Surrogate-model predictions

Q: What does ML-r2SCAN+rVV10 give for Tl2PtCl6 (110)/Sr2Nb2O7 (010)?
A: The ideal work of separation (W_sep) is 0.23 J/m^2.

Q: What does ML-r2SCAN+rVV10 give for Pb (110)/Ti3InN (110)?
A: The ideal work of separation (W_sep) is 2.48 J/m^2.

Q: What does ML-r2SCAN+rVV10 give for Ni2Ge (001)/VTc (110)?
A: The ideal work of separation (W_sep) is 4.6 J/m^2.

Q: What does ML-r2SCAN+rVV10 give for Pm-3n Nb3Au(110) on Pnma GdAlO3(001) (remark: this method failed a lab check: work of separation)?
A: The ideal work of separation (W_sep) is 2.44 J/m^2.

Task: estimate the ML-r2SCAN+rVV10 result for Im-3m Cr(110) on P21/m NbSe3(001).
Answer: ideal work of separation (W_sep) 2.47 J/m^2

Task: estimate the ML-r2SCAN+rVV10 result for P-3m1 Zr5Te6(10-10) on P4/n SrBr2(100) (remark: this method failed a lab check: work of separation).
Answer: ideal work of separation (W_sep) 0.77 J/m^2

Q: What does ML-r2SCAN+rVV10 give for Ti3Al (0001)/Re (0001)?
A: The ideal work of separation (W_sep) is 5.24 J/m^2.

Task: estimate the ML-r2SCAN+rVV10 result for Ir (100)/Pt (100).
Answer: ideal work of separation (W_sep) 6.04 J/m^2

Q: What does ML-r2SCAN+rVV10 give for a film of Tl (0001) on LaScO3 (100) (remark: this method failed a lab check: a work of adhesion's change between two substrates)?
A: The separation work is 0.63 J/m^2.

Task: estimate the ML-r2SCAN+rVV10 result for YOF (0001)/GeSe (100).
Answer: ideal work of separation (W_sep) 0.31 J/m^2

Q: What does ML-r2SCAN+rVV10 give for Ti2AlN (0001)/CuSbS2 (001) (remark: this method failed a lab check: work of separation)?
A: The ideal work of separation (W_sep) is 3.61 J/m^2.

Task: estimate the ML-r2SCAN+rVV10 result for P42/mnm SnO2(110) on P42/mnm MnO2(100).
Answer: ideal work of separation (W_sep) 1.46 J/m^2

Task: estimate the ML-r2SCAN+rVV10 result for Ti2O (01-11)/PtSi (100).
Answer: ideal work of separation (W_sep) 3.45 J/m^2

Task: estimate the ML-r2SCAN+rVV10 result for Fm-3m SrS(100) on P-43m Cu3TaTe4(100).
Answer: ideal work of separation (W_sep) 0.69 J/m^2

Q: What does ML-r2SCAN+rVV10 give for I4/mmm In(110) on Fm-3m Rb2Se(110) (remark: this method failed a lab check: work of separation)?
A: The ideal work of separation (W_sep) is 0.56 J/m^2.

Q: What does ML-r2SCAN+rVV10 give for a film of Zn (0001) on RhSi (001) (remark: this method has passed no lab check, and failed one on pairs that react)?
A: The separation work is 1.82 J/m^2.